Estimated by a model fitted to DFT

At the ML-estimated HSE06 level, a single Fe interstitial and substitutional Si on the W site on neighbouring sites in bulk 2H-WS2 shows a pair binding energy at total charge -1 of 1.48 eV.
At the estimated HSE06 level, a Ca atom occupying an In site paired with a W atom occupying a Ga site in InGaZnO4 [P2/m] (an ordered alloy) shows a binding energy (positive if they attract) (Ca_In(-1) + W_Ga(+2) → Ca_In–W_Ga(+1)) of 0.67 eV.